formula & symmetry & case & method & remark & formation energy ΔE_f with the Fermi level at the center of the bandgap [eV] \\
\hline
ordered Mg0.25Cd0.75O & P-43m, no. 215 & indium-for-cadmium substitution (In_Cd), defect formation energy minimized over growth conditions & ML-r2SCAN with HSE06 band edges & further charges may be stable & -1.41 \\